Calculated results with some random noise added

According to approximate HSE06, Cl on C's site next to P on Si's site in 4H-SiC has a fixed-charge binding energy (q = 0) of 1.59 eV.
At the approximate HSE06 level, a nearest-neighbor pair of a Zr_Hf substitution and La at a Hf site in polar orthorhombic HfO2 shows a pair binding energy (La_Hf(0) + Zr_Hf(0) → La_Hf–Zr_Hf(0)) of 0.13 eV.